ML estimates for materials that may not exist.

| Crystal | Space group | Theory | Index of refraction at 589 nm |
|---|---|---|---|
| Na4Cr3WO14 | P-1, no. 2 | ML-r²SCAN shifted to the HSE06 gap | 2.04 |
| C2H8AgMg2O4Re | P-1, no. 2 | ML-r²SCAN+rVV10 shifted to the HSE06 gap | 1.83 |
| PtIrBr7 | C2221 | ML-r²SCAN+rVV10 shifted to the HSE06 gap | 3.13 |
| SrGdCrSnO6 | Pc | ML-r²SCAN+U shifted to the HSE06 gap | 2.07 |
| YAlSe2S | P-1 | ML-r²SCAN+rVV10 shifted to the HSE06 gap | 2.51 |
| PbBi2Te4 | C2/c | ML-r²SCAN+rVV10 shifted to the HSE06 gap | 6.13 |
| AuRhF6 | P-1 | ML-r²SCAN shifted to the HSE06 gap | 2.31 |
| ScAlV3O9 | P4mm, no. 99 | ML-r²SCAN+U shifted to the HSE06 gap | 2.35 |
| BaLaMnFeO6 | Pc, no. 7 | ML-r²SCAN+U shifted to the HSE06 gap | 2.62 |
| Y3O3Se | R-3, no. 148 | ML-r²SCAN shifted to the HSE06 gap | 2.51 |
| Y2La2O7 | P21, no. 4 | ML-r²SCAN shifted to the HSE06 gap | 1.99 |
| AgIn2AsS2 | I-4m2, no. 119 | ML-r²SCAN+rVV10 shifted to the HSE06 gap | 2.91 |
| MgAl2(NH2)8 | Pc, no. 7 | ML-r²SCAN+rVV10 shifted to the HSE06 gap | 1.61 |
| Cs5Tl(CO3)Se3 | P-1, no. 2 | ML-r²SCAN shifted to the HSE06 gap | 2.12 |
| Mg2SnS3 | P-6m2, no. 187 | ML-r²SCAN shifted to the HSE06 gap | 3.23 |
| Ag3AuIn2Ga2Te8 | P2, no. 3 | ML-r²SCAN+rVV10 shifted to the HSE06 gap | 3.65 |
| LiAuC2 | P4/mmm | ML-r²SCAN shifted to the HSE06 gap | 2.53 |
| Li2HgGeSe4 | Pna21, no. 33 | ML-r²SCAN+rVV10 shifted to the HSE06 gap | 2.72 |
| (Sb2H6)(H2PO4)2 | P21/c, no. 14 | ML-r²SCAN+rVV10 shifted to the HSE06 gap | 1.77 |
| MgCdMnTe3 | P3m1 | ML-r²SCAN+rVV10 shifted to the HSE06 gap | 2.72 |
| Cs4RuO4 | I4/m, no. 87 | ML-r²SCAN shifted to the HSE06 gap | 2.10 |
| Tl2Y2ZrSe6 | C2/m | ML-r²SCAN+rVV10 shifted to the HSE06 gap | 3.11 |
| Ba2CrO3F | P4/nmm, no. 129 | ML-r²SCAN+U shifted to the HSE06 gap | 1.97 |
| V4(PS4)3 | P-1, no. 2 | ML-r²SCAN+U shifted to the HSE06 gap | 2.81 |